Estimated by a model fitted to DFT

Crystal, Method, Remark, W_sep [J m⁻²]
CuAu (101)–NaCl (001) interface, ML-r²SCAN+rVV10, this method failed a lab check: a work of adhesion's change between two substrates, 0.44
Fm-3m Cu(111) on P4/nmm PaAs2(001), ML-r²SCAN+rVV10, -, 2.05
WSi2 (101) on top of ThGe (100), ML-r²SCAN+rVV10, -, 2.5
Ti3Ge (110) on top of TbZn (100), ML-r²SCAN+rVV10, -, 3.16
P-4m2 Si3Ge(210) [diamond structure (310)] on I41/amd TaBO4(110), ML-r²SCAN+rVV10, -, 1.42
Fm-3m ZrN(100) on I4/mcm Mo2B(101), ML-r²SCAN+rVV10, -, 3.33
YSe (100) on top of TlBr (110), ML-r²SCAN+rVV10, this method failed a lab check: work of separation, 0.54
Nb2AlC (0001) on top of rhombohedral LaAlO3 (01-12), ML-r²SCAN+rVV10, this method failed a lab check: work of separation, 1.73